Learned estimates of DFT results for materials that may not exist (not first-principles results).

| Compound | Space group | System | Functional | Remark | Transition level above valence band (+1/0) [eV] |
|---|---|---|---|---|---|
| ordered Ba$_{0.5}$Ca$_{0.5}$O | No. 62 | Li at the Ca position | ML-HSE06 | further charges may be stable | 0.37 |
| MgS | No. 160 | Al at the S position | ML-DD-RSH-CAM | further charges may be stable | 3.55 |
| Na$_3$NbS$_4$ | No. 215 | interstitial S | ML-HSE06 | further charges may be stable | 0.34 |
| Au$_3$NbTe$_4$ | No. 215 | Ba at the Au position | ML-r²SCAN+rVV10 with HSE06 band edges | further charges may be stable | 0.96 |
| N$_2$O$_3$Ti$_3$ | No. 63 | Nb at the Ti position | ML-HSE06 | further charges may be stable | 2.78 |
| 1:2 ordered perovskite Ba$_3$MgNb$_2$O$_9$ | - | vanadium at the Nb position | ML-r²SCAN with HSE06 band edges | further charges may be stable | 1.05 |
| KCuS | Pnma | F on S's site | ML-r²SCAN+rVV10 with HSE06 band edges | further charges may be stable | 1.51 |
| Li$_2$O$_7$W$_2$ | No. 2 | H at an interstitial site | ML-HSE06 | further charges may be stable | 3.68 |
| Cd4Te3Se | R3m | interstitial H | ML-HSE06 | further charges may be stable | 1.18 |
| CaO$_6$TeZr | No. 4 | Te monovacancy | ML-HSE06 | further charges may be stable | 1.99 |
| C10Li6F2O4 | P-1 | Cl on O's site | ML-DD-RSH-CAM | further charges may be stable | 3.00 |
| Cu$_2$HfTe$_3$ | No. 12 | H at an interstitial site | ML-r²SCAN with HSE06 band edges | further charges may be stable | 0.10 |
| In$_3$K$_3$PtS$_{12}$Sn$_2$ | No. 166 | S antisite on the In site | ML-HSE06 | further charges may be stable | 0.97 |
| MgMoO$_4$ | No. 88 | H at an interstitial site | ML-DD-RSH-CAM | further charges may be stable | 4.03 |
| InVO4 | I41/amd | Fe on V's site | ML-DD-RSH-CAM | further charges may be stable | 1.27 |
| Ge$_2$O$_4$Zr | No. 11 | N at the O position | ML-HSE06 | further charges may be stable | 0.30 |
| In$_2$Mg$_2$SSe$_4$ | No. 164 | In monovacancy | ML-r²SCAN with HSE06 band edges | further charges may be stable | 0.50 |
| AlGaSe$_5$Sr$_2$ | No. 36 | La at the Sr position | ML-r²SCAN+rVV10 with HSE06 band edges | further charges may be stable | 2.26 |
| CaO$_6$Sb$_2$ | No. 162 | W at the Sb position | ML-HSE06 | further charges may be stable | 3.58 |
| SeSr | No. 225 | La at the Sr position | ML-r²SCAN+rVV10 with HSE06 band edges | further charges may be stable | 3.00 |
| As$_4$Ge$_3$Mg$_4$P$_4$Sn | No. 24 | P monovacancy | ML-HSE06 | further charges may be stable | 0.67 |
| Cu$_2$GaInO$_4$ | No. 164 | Cl at the O position | ML-r²SCAN with HSE06 band edges | further charges may be stable | 1.75 |
| FNdO | No. 166 | O antisite on the F site | ML-DD-RSH-CAM | further charges may be stable; 4f levels left out | 1.30 |
| O$_4$SiZr | No. 88 | F at the O position | ML-r²SCAN with HSE06 band edges | further charges may be stable | 4.92 |
| InAl3N4 | Cm | Mn on In's site | ML-HSE06 | further charges may be stable | 1.09 |
| ScBiO3 | Pm-3m | interstitial Bi | ML-HSE06 | further charges may be stable | 2.79 |
| As$_4$GeSr$_3$ | No. 62 | interstitial Sr | ML-HSE06 | further charges may be stable | 1.10 |
| GePtTi | No. 216 | Sb at the Ge position | ML-HSE06 | further charges may be stable | 1.54 |
| BiMgO$_5$V | No. 14 | Sm at the Mg position | ML-HSE06 | further charges may be stable; 4f levels left out | 3.40 |
| Bi$_2$HgIn$_2$Ni$_4$O$_{13}$ | No. 2 | Bi antisite on the Ni site | ML-HSE06 | further charges may be stable | 1.27 |
| Rb2MgH4 | I4/mmm | interstitial Mg | ML-r²SCAN with HSE06 band edges | further charges may be stable | 3.09 |
| Zn2BeO3 | Imm2 | interstitial O | ML-r²SCAN with HSE06 band edges | further charges may be stable | 0.64 |